Surrogate-model predictions

Task: estimate the ML-hybrid DFT (HSE06) result for the Sn-F pair (Sn_Ge–Fᵢ) in germanium.
Answer: binding energy of the complex (positive if bound) for (Sn_Ge-Fᵢ)[+1] from Sn_Ge[0] + Fᵢ[+1] -0.02 eV

Task: estimate the ML-hybrid DFT (HSE06) result for the B-W pair (BHf–WHf) in ferroelectric orthorhombic hafnium dioxide.
Answer: binding energy of the complex (positive if bound) for (B_Hf-W_Hf)[+2] from B_Hf[0] + W_Hf[+2] 0.69 eV

Q: What does ML-estimated hybrid DFT (HSE06) give for Cl on P's site next to Ga on In's site in zinc-blende InP in F-43m?
A: The binding energy of the complex (positive if bound) for (Cl_P-Ga_In)[0] from Cl_P[0] + Ga_In[0] is 0.33 eV.

Q: What does ML-predicted hybrid DFT (HSE06) give for interstitial Mn next to interstitial Mn in 4H-SiC in P63mc?
A: The binding energy of the complex (positive if bound) for (Mnᵢ-Mnᵢ)[+2] from Mnᵢ[+1] + Mnᵢ[+1] is 1.16 eV.